Predictions of a model fitted to DFT for real and hypothetical materials.

ML-r²SCAN+U gives Ba2TeO3 [Immm, No. 71] an effective mass of electrons of 0.54 m_e. ML-DFT-r2SCAN predicts that CaHf4Mg2Ag2O12 [I4/m] has an effective mass of electrons of 0.65 m_e.